Approximate values: calculated results with some random noise added.

What does approximate DFT-r2SCAN give for the segregation energy from bulk In0.5Ga0.5P of substitutional C on the As or P site at the In0.5Ga0.5P/GaAs(001) heterointerface (0.78×10¹⁴ per cm²)? about -0.29 eV.
Using approximate DFT-r2SCAN, we find that the segregation energy from bulk Si0.75Ge0.25 for In_Ge or In_Si at the interface between Si and the Si0.75Ge0.25(001) substrate (1.66×10¹⁴ per cm²) (remark: the alloy is an ordered stand-in) is 0.00 eV.
Within approximate DFT-HSE06, the segregation energy from bulk In0.5Al0.5As for substitutional Fe on the Al or In site at the In0.5Al0.5As/InP(001) heterointerface (1.43×10¹⁴ per cm²) comes to -0.1 eV.
Next is Cl (interstitial) at the boundary between the Si0.5Ge0.5 layer and the underlying Si(001) (1.69×10¹⁴ per cm²) (remark: the alloy is an ordered stand-in), where approximate DFT-r2SCAN puts the segregation energy from bulk Si0.5Ge0.5 at -0.02 eV.
